Estimates, from a fitted model

Each compound, then its ML-estimated volume modulus [GPa]
Y0.08Ho0.92: 41.0
MoHoN3: 114
MnTi4Sb2: 105
Fe2TbSrAs3: 66
Ta0.1W0.9B: 358
CsTi: 8.5
Ni2CoH6: 130
MgRb3NCl4O3: 18.0
Pt6Ca: 194
CaNb4O11: 167
BaFe2As2O8: 59
KAlGeO4: 53
Cd6Ca: 49.3
CrBaB2F11: 28.4
C6SeO6: 11.1
BiFe4P12: 137
Pd2Ti: 167
ErSi2 (Cmmm): 96
Pt2Hf: 209
NaMnO4: 24.3
Mn0.95Cu0.05Te: 38.2
Bi4SrO6Cl2: 51
SiRu3: 278
HB: 9.6
Ba1.01AgSb0.9As0.1: 43.2
Zn0.48Cu1.44Ge1.04O4: 85
BNNi4: 220
CrZrCaCl9: 16.6
hexagonal MnSrH9 (P6_3/mmc): 32.2
MgSrPF: 59
Y0.5Al0.5H2: 62
BS0.9Se0.1: 41.9